A fitted model's guesses for possibly hypothetical materials (not simulated directly):

Au4Mg4Bi3 (Immm) by ML-r²SCAN -> lowest plasmon 11.3 eV
BaAg3Ni (I4mm) by ML-r2SCAN+rVV10 -> lowest plasmon 7.9 eV
AlPt6Ba2P (R-3m) by ML-r²SCAN -> lowest plasmon 11.9 eV
Sc3ZrN (Immm) by ML-r²SCAN -> lowest plasmon 12.7 eV
Ta2IrP (P63/mmc) by ML-r²SCAN -> lowest plasmon 21.3 eV
RuFe3Hg2 (P63/mmc) by ML-r²SCAN -> lowest plasmon 12.3 eV
GaInSc2Hf (P4/mmm) by ML-r²SCAN -> lowest plasmon 14.0 eV
Mn4BaSe8 (P-1) by ML-r2SCAN+rVV10 -> lowest plasmon 15.2 eV
Ag3AuSn3Ge2 (P-62m) by ML-r²SCAN -> lowest plasmon 12.4 eV
LiNi5Si3 (P63/mcm) by ML-r²SCAN -> lowest plasmon 19.6 eV
BiGa12Mg3 (P4/mmm) by ML-r²SCAN -> lowest plasmon 13.3 eV
Ni9ReGaCr2La2 (R3) by ML-r²SCAN -> lowest plasmon 12.6 eV
TiTaWMo (F-43m) by ML-r²SCAN -> lowest plasmon 12.5 eV
YbVAsP (P4/mmm) by ML-r²SCAN -> lowest plasmon 17.8 eV
InCuTiSc (Cmc21) by ML-r²SCAN -> lowest plasmon 13.5 eV
AlCoPtIn (P2/m) by ML-r²SCAN -> lowest plasmon 15.9 eV
TaCu2Se6 (C2/m) by ML-r2SCAN+rVV10 -> lowest plasmon 19.7 eV
MgIn3Pt8 (R3m) by ML-r²SCAN -> lowest plasmon 15.9 eV
Cu3SrP2 (C2/m) by ML-r²SCAN -> lowest plasmon 15.6 eV
PtAg2InBr8 (R-3m) by ML-r2SCAN+rVV10 -> lowest plasmon 2.2 eV
CaZn3Al (I4mm) by ML-r²SCAN -> lowest plasmon 12.4 eV
NiCoRh (P63/mmc) by ML-r²SCAN -> lowest plasmon 9.6 eV
Pt4MgSr2Si3 (P-4m2) by ML-r²SCAN -> lowest plasmon 15.0 eV
GaAuSm (Pnma) by ML-r²SCAN -> lowest plasmon 13.2 eV
RuPdPt4 (P4/mmm) by ML-r²SCAN -> lowest plasmon 20.1 eV
V4Bi (C2/m) by ML-r²SCAN -> lowest plasmon 18.8 eV
Ru5Ta4 (I4/mmm) by ML-r²SCAN -> lowest plasmon 14.7 eV
Ti2MoSn (P4/mmm) by ML-r²SCAN -> lowest plasmon 17.5 eV
GaSc2P (Cmcm) by ML-r2SCAN+rVV10 -> lowest plasmon 15.9 eV
Sn4Ag3Ca2 (Fmmm) by ML-r²SCAN -> lowest plasmon 11.7 eV
LaAu4Fe (Pmmm) by ML-r²SCAN -> lowest plasmon 11.0 eV
Ti2Ir3Pd2 (R-3m) by ML-r²SCAN -> lowest plasmon 11.6 eV